Machine-learning estimates, not calculations

{"compound": "zircon (ZrSiO4)", "system": "chlorine interstitial paired with a chromium atom at an interstitial site", "method": "ML-predicted HSE06", "association energy for Cl_i(-1) + Cr_i(0) → Cl_i–Cr_i(-1) [eV]": 0.84}
{"compound": "2H-AlN", "system": "first-neighbour pair formed by Sn substituting for Al and a single Mg atom replacing Al", "method": "ML-predicted HSE06", "energy gain upon Mg_Al(-1) + Sn_Al(-1) → Mg_Al–Sn_Al(-2) [eV]": -0.32}
{"compound": "monoclinic HfO2", "system": "single O atom replacing Hf immediately neighbouring the Ba_Hf substitutional defect", "method": "ML-HSE06", "pair binding energy at total charge -2 [eV]": 1.62}
{"compound": "2H-WSe2", "system": "Mo_W-Si_W pair", "method": "ML-predicted HSE06", "equilibrium binding energy at the conduction band's bottom [eV]": -0.18}
{"compound": "4H-SiC", "system": "Ge in place of one C atom paired with a Sc atom occupying a Si site", "method": "ML-HSE06", "binding energy for all-neutral constituents [eV]": 0.53}
{"compound": "wurtzite GaN", "system": "single Sr atom replacing Ga paired with Fe on the Ga sublattice at nearest-neighbour distance", "method": "ML-HSE06", "pair binding energy at total charge 0 [eV]": 0.41}
{"compound": "zinc-blende GaAs", "space_group": "F-43m", "system": "O_As-Se_As complex", "method": "estimated HSE06", "charge-conserving binding energy for O_As(-1) + Se_As(+1) → O_As–Se_As(0) [eV]": 0.71}
{"compound": "tetragonal GeO2", "system": "hafnium in place of one germanium atom beside gallium substituting for germanium", "method": "estimated HSE06", "neutral complex dissociation energy [eV]": 0.1}
{"compound": "Hf0.5Zr0.5O2 in hafnia's polar orthorhombic form, with Hf and Zr in alternate (001) planes", "system": "extra, interstitial Be atom beside Mg replacing a Zr atom", "method": "ML-HSE06", "pair binding energy for a Fermi level at mid-gap [eV]": 1.48}
{"compound": "rock-salt MgO", "system": "P on Mg's site next to interstitial Fe", "method": "ML-predicted HSE06", "binding energy (positive if they attract) (P_Mg(+1) + Fe_i(+1) → P_Mg–Fe_i(+2)) [eV]": 0.65}
{"compound": "c-Si", "system": "nearest-neighbour pair of substitutional Zn on the Si site and a single Sb atom replacing Si", "method": "ML-estimated HSE06", "binding energy (positive if they attract) (Sb_Si(+1) + Zn_Si(-1) → Sb_Si–Zn_Si(0)) [eV]": 0.87}
{"compound": "B4 ZnO", "system": "Y_Zn substitution paired with Zr substituting for Zn", "method": "estimated HSE06", "E_B (neutral) [eV]": -0.53}